Estimates, from a fitted model

Columns: ML-estimated shear modulus [GPa]; ML-estimated thermal conductivity λ [W/mK]
Ba5F22Zr3 (P2_12_12) is 25.6, 1.74
Dy3O6Y is 66, 6.5
Fe2O5P2Sc2Sr3 is 57, 2.82
Sm0.95Tb0.05 is 19.5, 7.0
Ba5In11Pt6 is 27.2, 19.5
Gd1.8Nd0.2O3 is 60, 3.19
Hf0.85Ti0.15 (P6_3/mmc) is 51, 19.9
CrHfInSi is 68, 11.9